Surrogate-model predictions

| Crystal | Theory | Remark | Result |
|---|---|---|---|
| TaIr3(110) [Pm-3m]/Nb3Sn(100) [Pm-3n] interface | ML-estimated r²SCAN+rVV10 | - | ideal work of separation (W_sep) 5.56 J m-2 |
| KNiF3(100) [Pm-3m]/LiOH(001) [P4/nmm] interface | ML-estimated r²SCAN+rVV10 | - | ideal work of separation (W_sep) 0.56 J m-2 |
| CuAl(11-2) [C2/m]/Cr(100) [Im-3m] interface | ML-estimated r²SCAN+rVV10 | - | ideal work of separation (W_sep) 2.8 J m-2 |
| ZrH2(101) [I4/mmm]/NbAu2(11-20) [P6/mmm] interface | ML-estimated r²SCAN+rVV10 | - | ideal work of separation (W_sep) 2.92 J m-2 |
| TmMg(110) [Pm-3m]/Rh2O3(100) [Pbcn] interface | ML-estimated r²SCAN+rVV10 | this method failed a lab check: work of separation | ideal work of separation (W_sep) 4.87 J m-2 |
| PtTe2(0001) [P-3m1]/Sm2O2S(0001) [P-3m1] interface | ML-estimated r²SCAN+rVV10 | this method failed a lab check: work of separation | ideal work of separation (W_sep) 0.55 J m-2 |
| Ni(111) [Fm-3m]/LaTe(100) [Fm-3m] interface | ML-estimated r²SCAN+rVV10 | - | ideal work of separation (W_sep) 2.3 J m-2 |
| Cmcm YGe3(001) on P-6m2 TaN(10-10) | ML-estimated r²SCAN+rVV10 | - | ideal work of separation (W_sep) 1.39 J m-2 |
| B-terminated aluminium diboride-structured ScB2(11−21)/La(001) interface | ML-estimated r²SCAN+rVV10 | this method has passed no lab check, and failed one on pairs that react | separation work 3.37 J m-2 |
| Bi2Te2Se(0001) [R-3m]/CaF2(111) [Fm-3m] interface | ML-estimated r²SCAN+rVV10 | - | ideal work of separation (W_sep) 0.21 J m-2 |
| Fm-3m Ag(100) on Fm-3m LaH2(111) | ML-estimated r²SCAN+rVV10 | - | ideal work of separation (W_sep) 1.55 J m-2 |
| O-terminated delafossite-structured PdCoO2(0001)/Cr(110) interface | ML-estimated r²SCAN+rVV10 | this method has passed no lab check, and failed one on pairs that react | separation work 4.75 J m-2 |